Estimated by a model fitted to DFT

| Crystal | Method | Interface separation energy [J/m^2] |
|---|---|---|
| cubic VRh3(110)/cubic LaRu2(110) | ML-estimated r2SCAN+rVV10 | 4.8 |